Estimated by a model fitted to DFT

Fm-3m LaBi(100)/Fm-3m Pd(111); ML-r2SCAN+rVV10; ideal work of separation (W_sep): 2.6 J/m2
P4/mmm NbRu(111)/Fm-3m TaC(100); ML-r2SCAN+rVV10; ideal work of separation (W_sep): 3.4 J/m2
I4/mmm Sr2ZnN2(001) on R-3m KBiS2(11-20); ML-r2SCAN+rVV10; ideal work of separation (W_sep): 0.5 J/m2
Im-3m Na(110) on R-3c GaF3(01-12); ML-r2SCAN+rVV10 (remark: this method failed a lab check: work of separation); ideal work of separation (W_sep): 1.8 J/m2
C2/m Ni3Sn4(001)/Cmcm VB(010); ML-r2SCAN+rVV10; ideal work of separation (W_sep): 3.3 J/m2
I4/mcm Hf2Ge(101)/P2/c YTaO4(010); ML-r2SCAN+rVV10 (remark: this method failed a lab check: work of separation); ideal work of separation (W_sep): 1.4 J/m2
P63/mmc Co(10-10)/R-3m BaGeF6(01-12); ML-r2SCAN+rVV10 (remark: this method failed a lab check: work of separation); ideal work of separation (W_sep): 0.6 J/m2
P4132 Ta3Al2C(110)/Fm-3m Au(110); ML-r2SCAN+rVV10; ideal work of separation (W_sep): 4 J/m2